Properties predicted by machine learning (not simulated directly).

Calculations on an O vacancy in triclinic Cs2GeO13P4 (P-1) with ML-DD-RSH-CAM (remark: further charges may be stable) yield a trap level E_t − E_v (1-/0) of 8.1 eV. Calculations on O on F's site in CaScSiO4F (C2/c) with ML-HSE06 hybrid DFT (remark: further charges may be stable) yield a trap level E_t − E_v (1-/0) of 1.6 eV. Calculations on O at the S position in triclinic C7H6S5 (P-1) with ML-HSE06 hybrid DFT (remark: further charges may be stable) yield a trap level E_t − E_v (1-/0) of 2.4 eV. Calculations on a F vacancy in monoclinic Au2F8Zn (P21/c) with ML-DD-RSH-CAM (remark: further charges may be stable) yield a trap level E_t − E_v (1-/0) of 6.3 eV.